Estimates, from a fitted model

Columns: ML-estimated Debye temperature θ_D [K]; ML-estimated rigidity modulus [gigapascals]; ML-estimated Young's modulus E [GPa]; ML-estimated volume per atom V₀ [Å³ per atom]; ML-estimated incompressibility [GPa]
Au0.25N0.75Se2: 152 10 25 24 18.9
GdIr: 206 41 110 20 115
Cd0.96Al0.04 [P6_3/mmc]: 192 19 54 22 47.3
Ba2DyVO6 [Fm-3m]: 421 71 180 15.0 124
DyNdBi: 188 31 79 30 59
Na3InN2 [P2_1/c]: 372 32 79 15.7 52
NdBiCr1.75Ge0.25: 227 35 90 22 72
LuGePt2: 248 61 170 17.5 164
Pb0.6Si0.4Se0.58Te0.42 [Fm-3m]: 161 16 42 29 37.2
LaPPt2: 225 42 120 19.3 143
silver tetraiodocadmate: 91.0 5.3 14 37 12.9
Ba0.8Sr0.2Sn3: 186 17 45 31 34.3
Ti4N [R-3m]: 496 80 220 14.5 154
DyFe1.45Al1.55: 349 51 130 17.2 93
YMn3B2: 543 100 240 12.2 153
TiB12: 1082 200 460 7.5 229